compound; symmetry; system; functional; remark; result
amorphous Al49La28Mg23 oxide; -; -; ML-HSE06; a learned potential made the glass; estimated gap with tail states 5.07 eV
MgNiO4Zr; Pnma; -; ML-r2SCAN+U+rVV10; -; shear modulus 81 GPa
Ge2LiNb; Pnma; (110) surface; ML-r2SCAN+rVV10; -; work function 3.99 eV
Ca3O5Ti; P4/mbm; Ca vacancy (V_Ca) diffusion, ion charge: 3, path: the easiest; ML-r2SCAN on a learned potential's paths; -; migration barrier 0.96 eV
Hf4CuSi4/InAs(110) interface; -; -; ML-r²SCAN; -; interface energy 0.71 J/m²
Cs2Cu9F48Ga3K6Rh4; C2/c; -; ML-r2SCAN+U; -; hole mass 28.2 m_e
Sr6HfSe8; Pmmn; -; ML-r²SCAN; -; mean lattice thermal conductivity with one isotope of each element at 300 K by the Boltzmann equation in r2SCAN 2.92 W/(m K)
Cd9GeO15Si2; P4/nmm; -; ML-r²SCAN; -; electronic permittivity by r2SCAN 4.18
amorphous Si75La25 oxynitride with 76% N; -; -; ML-r2SCAN+rVV10; a learned potential made the glass; Young's modulus 149 GPa
Ca0.5Pb0.5TiO3/KTa0.75Nb0.25O3 on SrTiO3(001); -; -; an ML model of a dielectric-dependent hybrid + SOC; this method failed a lab check; hole barrier from the first layer into the second 1.51 eV
Ta3Sb/N-terminated diamond(001) interface; -; -; ML-r2SCAN with HSE06 band edges; this method failed a lab check; electron barrier 3.40 eV
AlCa2CuO4; P4/mmm; -; ML-r²SCAN; -; bulk modulus 132 GPa